ML bismuth oxychloride on a zirconium ditelluride electrode / ML-r²SCAN+rVV10 with HSE06 band edges (remark: this method failed a lab check) / n-type Schottky barrier: 0.32 eV